The ML-estimated coefficient of thermal conductivity of InPdZr is 8 W/mK.